Surrogate-model predictions

Crystal	Functional	Remark	Ideal work of separation (W_sep) [J/m2]
PtSb(10-10) grown on Nb₅Se₄(110)	ML-r2SCAN+rVV10	-	0.9
A15 W(110) grown on LaYO₃(001)	ML-r2SCAN+rVV10	this method failed a lab check: work of separation	2.4
I4/mmm WSi2(110) on P6/mmm HfB2(10-11)	ML-r2SCAN+rVV10	-	3.9
Fm-3m Pd(111) on F-43m ScNiSb(110)	ML-r2SCAN+rVV10	this method failed a lab check: work of separation	3.4
PdGa(110) grown on Pt₃Si(10-1)	ML-r2SCAN+rVV10	-	3.3
NaCl(110) grown on RuAs₂(010)	ML-r2SCAN+rVV10	-	0.5
NdSe(100) grown on orthorhombic SrZrO₃(101)	ML-r2SCAN+rVV10	this method failed a lab check: work of separation	1.6
P4/nmm BaHI(001) on Pm-3m K3OI(100)	ML-r2SCAN+rVV10	-	0.2
Ra(100) grown on ZrSi₂(001)	ML-r2SCAN+rVV10	-	1.1
P63/mmc Ru2B3(10-10) on I-42d MgSiAs2(101)	ML-r2SCAN+rVV10	this method failed a lab check: work of separation	2
R3m Sb2TeSe2(0001) on Ibam Ba2ZnSb2(110)	ML-r2SCAN+rVV10	-	0.4
BaWO₄(001) grown on SmSF(001)	ML-r2SCAN+rVV10	-	0.9